Estimated by a model fitted to DFT

Compound & Space group & System & Theory & Remark & Result \\
\hline
α-quartz SiO2 & P3221 & C_Si-Cu_Si pair & estimated HSE06 & - & binding energy for E_F pinned at mid-gap 0.92 eV \\
sapphire (Al2O3) & - & Li on the Al sublattice paired with an interstitial Li atom at nearest-neighbour distance & estimated HSE06 & shallow levels aren't counted & CBM-referenced depth of ε(0/-1) 7.07 eV \\